Rough figures, taken from calculations and perturbed at random.

The hole barrier that approximate r2SCAN+rVV10 with HSE06 band edges assigns to the Cr3C2 (001)/CeO2 (110) interface (remark: this method failed a lab check: a barrier's change between two metals on one substrate) is about 2.3 eV.
With exchange and correlation described by approximate r2SCAN with HSE06 band edges, the hole barrier for BeTe (001) contacted by VNi2 (remark: this method failed its lab check) is about 0.43 eV.
Next is AlGaN2 (0001) contacted by ZrC (remark: this method failed its lab check), where approximate r2SCAN with HSE06 band edges puts the hole barrier at 3.53 eV.
In the case of 6H-SiC (0001) contacted by Au5Sn (remark: this method failed its lab check), the hole barrier from approximate r2SCAN with HSE06 band edges is 2.2 eV.
Next is crystalline HfMoC2 on amorphous Al2O3, with 4.5 O/nm² at the interface (remark: a learned potential made the glass; doubtful), where approximate r2SCAN with HSE06 band edges puts the hole barrier at about 4.4 eV.
Modelling Si (100) contacted by YSi, with Au segregated at the interface (remark: this method failed its lab check) with approximate r2SCAN with HSE06 band edges, one finds that the hole barrier is about 0.87 eV.
At the approximate r2SCAN+rVV10 with HSE06 band edges level, the hole barrier for the Ti2InN (0001)/Ga2Te5 (100) interface (remark: this method failed a lab check: a barrier's change between two metals on one substrate) is 0.46 eV.
The approximate r2SCAN with HSE06 band edges number for the hole barrier of Si (111) contacted by OsO2 (remark: this method failed its lab check) is about 0.7 eV.
In the approximate r2SCAN+rVV10 with HSE06 band edges description of the monolayer SnS/NiAl (110) interface (remark: this method failed a lab check: a barrier's change between two contacts, against spectra), the hole barrier is 1.33 eV.
The short answer is that the approximate r2SCAN with HSE06 band edges hole barrier for SiGe (100) contacted by ScNi2 (remark: this method failed its lab check) is 0.89 eV.
Based on approximate r2SCAN with HSE06 band edges, the hole barrier for AlGaN2 (10-10) contacted by ScNiGa2 (remark: this method failed its lab check) is estimated at 0.72 eV.
For the hole barrier for the monolayer SnO/Sb (01-12) interface (remark: this method failed a lab check: a barrier's change between two contacts, against spectra), the approximate r2SCAN+rVV10 with HSE06 band edges value is about 1.78 eV.
Modelling largely disordered Ir3La on amorphous HfO2, with 4.5 O/nm² at the interface (remark: a learned potential made the glass; doubtful) with approximate r2SCAN with HSE06 band edges, one finds that the hole barrier is 3.58 eV.
